Estimates, from a fitted model

Columns: ML-estimated E_g [electron volts]; ML-estimated static permittivity; ML-estimated formation energy [eV per atom]
Cs2SnI0.5Cl5.5: 3.5 6.6 -1.71
La1.55Y0.45Zr2O7 (Fd-3m): 5.0 29 -3.86
Li0.2Rb0.8NbO3: 3.5 47 -2.73
AgSbP2Se0.5S5.5: 1.9 19 -0.29
KI3O8: 3.8 11 -0.63
Fe2MgO24Sb2V6 (R-3): 1.9 11 -2.16
Mg0.6Pb0.4Sc2S4: 2.1 19 -1.89
Al2Sn2Te9Tl4: 0.74 27 -0.40
CaO4Pt3: 0.36 14 -1.25
Co2EuS4: 0.61 17 -1.05
CaNb2Rb2Se11: 1.5 12 -0.94
CeK0.94Cs0.06Se4: 1.5 11 -1.39
Cs5Ir6AgSe27 (P31c): 1.1 11 -0.53
Mo2O9V3: 0.39 23 -2.33
As4Ba2Be3N10: 3.6 12 -0.52
O4Yb3 (Pnma): 4.4 17 -3.70